Learned estimates of DFT results for materials that may not exist (not simulated directly).

Formula; Space group; Case; Method; Remark; Result
ZrBeN₂; P3m1, #156; magnesium substitutional on beryllium (Mg_Be); ML-HSE06; further charges may be stable; transition level ε(0/-1) measured from the VBM 2.98 eV
β-Al₀.₅In₀.₂₅Ga₁.₂₅O₃/β-Al₀.₅In₀.₅GaO₃ heterojunction, coherently strained to (2̄01)-oriented β-Al₁.₂₅Ga₀.₇₅O₃; -; -; an ML model of a dielectric-dependent hybrid+SOC; this method failed a lab check; barrier height for electrons going from β-Al₀.₅In₀.₂₅Ga₁.₂₅O₃ to β-Al₀.₅In₀.₅GaO₃ -0.22 eV